Nd3Ti3O8Se2 (#11) / ML-r²SCAN+U / conduction-band effective mass: 2.53 mₑ
CeZr5W4O24 (#2), at a temperature of 300 K / ML-r²SCAN / lattice thermal conductivity κl in the absence of isotopic disorder: 2.63 W/mK
La4RhInGe4 (C2/m) / ML-r²SCAN / ħω_p: 1.77 eV
Pd3Sb2Se2 (C2/m) / ML-r²SCAN+rVV10 / ħω_p: 3.82 eV
NaBa4Al2Sc8O18Cl3 (#102) / ML-r²SCAN / optical dielectric constant calculated with r2SCAN: 3.73
amorphous Ta39Si38Mg23 oxide / ML-HSE06 (remark: a learned potential made the glass) / predicted gap with tail states: 5.00 eV
Sc6Rh5Ga (#71) / ML-HSE06 / predicted energy gap: 0.00 eV
Ca2La(O2)2F3 (#58) / ML-r²SCAN / bulk modulus B0: 85 GPa
CoTcO4Cl (#2) / ML-r²SCAN+U / predicted energy gap: 1.96 eV
4H-SiC (000-1) covered by Mg2Er / ML-r²SCAN / interface energy: 0.96 J/m2
Mg2NBr (#33), Co_Mg center / an ML model of the study of a defect (r²SCAN, against HSE06's band edges) (remark: further charges may be stable) / defect formation energy at mid-gap under the most favorable growth conditions: 1.48 eV
(100) Sc3GaS6 surface (#58) / ML-r²SCAN / ionisation energy: 6.29 eV